Rough figures, taken from calculations and perturbed at random.

Within approximate r²SCAN, the upper bound on the migration barrier (in all three dimensions) for diffusion of O-site F via O vacancies in ZnO (+3 charge state) (remark: The guest and the vacancy have formal charges of one sign, so they may repel, and be kept together only by the definition; The lowest form's or the saddle's largest moves, in the smaller cell and then in HSE06, add up to over 0.8 Å, so HSE06's value is less sure) comes to 1.39 eV.
Method: approximate r²SCAN; property: free energy of segregation to grain boundaries; structure: nickel in ruthenium at 700 K; value: about -0.47 eV.
The approximate r2SCAN+rVV10 functional places the work of separation for Fm-3m ThN(100) on P-31m Ta2N(10-10) at 4.7 J/m².
With the approximate r2SCAN (Ansatz, on a learned potential's structure, mesh ang: 32) functional, the segregation energy per defect for a (21-30) grain boundary in Ru with O at interstitial sites 1 and 2 works out to about -1.99 eV.
Approximate HSE06+SOC puts the electron barrier from the first layer into the second for GaAs0.1875Sb0.8125/InAs on Al0.8125Ga0.1875Sb(001) at about -0.40 eV.
In this work, the work of separation for P63/mmc Mg(10-10) on I4/mmm Gd2BiO2(103) at the approximate r2SCAN+rVV10 level is about 1.1 J/m².
